These calculated values have been blurred a little, so none is exact.

We consider the Sn impurity occupying Si site 8 in the amorphous Ti₀.₆₂Si₀.₃₈ contact film on Si (sample 2, neighbouring atoms: 8 Ti and 1 Si), for which the approximate r2SCAN (VASP, relaxed) shift of the electron barrier is 0.0 eV.
The predicted segregation energy per defect for a Σ17(410) grain boundary in Cu with O for its roomy atom, using approximate HSE06 (Ansatz, on a learned potential's structure, mesh ang: 32), is about -0.42 eV.
If approximate r²SCAN is used for Al₃Mo deposited on a-HfO₂ (remark: a learned potential made the glass), the resulting unrelaxed work of separation is 2.20 J/m².
Modelling Lu on Hf's site next to a vacancy of O in monoclinic HfO2 (P21/c) with approximate PBE0, one finds that the transition level above valence band (0/-1) is about 5.21 eV.
Within the approximate r²SCAN approximation, the upper bound on the migration barrier (in all three dimensions) for migration of the hydrogen interstitial in tin dioxide (P4₂/mnm, no. 136, rutile, +1 charge state) takes the value about 1.02 eV.
The approximate HSE06 prediction for the binding energy (positive if they attract) (between neutral defects) of the titanium–vacancy complex (Ti(In)–V(In)) in bixbyite indium(III) oxide is about 1.60 eV.
For vacancy-mediated sulfur diffusion on the oxygen sublattice in beryllium oxide (P6₃mc, no. 186, wurtzite, +2 charge state), the upper bound on the migration barrier (in all three dimensions) at the approximate r²SCAN level of theory is about 2.48 eV.
Approximate HSE06 puts the binding energy (positive if they attract) (between neutral defects) for the carbon–zirconium complex (C(O)–Zr(Hf)) in monoclinic hafnia at 0.27 eV.
Within the approximate r2SCAN+rVV10 with HSE06 band edges approximation, the hole barrier from the lower sheet into the upper for the 2D heterostructure MoSeS/WSeTe (remark: this method failed a lab check: barrier for holes) takes the value about 1.29 eV.
We report the approximate HSE06 binding energy (positive if they attract) (Fermi level at mid-gap) for the magnesium–hydrogen complex (Mg(Ga)–Hᵢ) in cubic gallium phosphide as 0.54 eV.
This section concerns the Al-doped a-Ti₀.₅₀(Si,Ge)0.50/Si₀.₅Ge₀.₅ junction (dopant in place of Ge at film site 1, adjacent to 5 Ti and 1 Ge, sample 13), whose shift of the electron barrier in approximate HSE06+SOC is about -0.14 eV.
Question: For I41/amd YSi2(101) on P-3m1 Ce2N2Se(01-11) (remark: this method failed a lab check: work of separation), what is the work of separation in approximate r2SCAN+rVV10? Answer: about 1.5 J/m².
The approximate r2SCAN+rVV10 with HSE06 band edges data give the hole barrier from the lower sheet into the upper for the 2D heterostructure GaSe/BiI₃ (remark: this method failed a lab check: barrier for holes) as -0.39 eV.
The approximate r²SCAN number for the transition level above valence band (+3/+2) of an aluminum–oxygen divacancy (V(Al)–V(O)) in rhombohedral LAO (R3̄c, no. 167) (remark: the host may rearrange around v_Al–v_O(+3); the host may rearrange around v_Al–v_O(+2)) is about -0.4 eV.
What does approximate r²SCAN give for the migration barrier (within the (0 0 1) plane) of vacancy-mediated silicon diffusion on the titanium sublattice in titanium (P6₃/mmc, no. 194, hcp)? 1.0 eV.
The approximate HSE06+SOC result for the hole barrier from the first layer into the second of the interface of Hg₀.₃₁₂₅Mg₀.₆₈₇₅Se₀.₇₅Te₀.₂₅ with Cd₀.₈₇₅Hg₀.₁₂₅Se on CdSe(001) is about 0.2 eV.
Evaluating the work of separation for monoclinic ZnV₂O₆ (201) on orthorhombic SiS₂ (100) with approximate r2SCAN+rVV10 gives about 0.2 J/m².
Approximate HSE06+SOC predicts the hole barrier from the first layer into the second for the interface of Ge₀.₈₁₂₅Si₀.₁₈₇₅ with Ge₀.₅Si₀.₅ on Si₀.₅Ge₀.₅(001) to be about 0.26 eV.
